- a-SiO2/a-HfO2 interface with Cs–V oxide interlayer (cation ratio 50:50): ML-r2SCAN (remark: a learned potential made the glass; this method failed a lab check; the HfO2 is largely crystalline) threshold shift -1.27 V
- a-SiO2/a-HfO2 interface with Ba–Sn oxide interlayer (cation ratio 50:50): ML-r2SCAN (remark: a learned potential made the glass; this method failed a lab check; the HfO2 is largely crystalline) threshold shift -0.80 V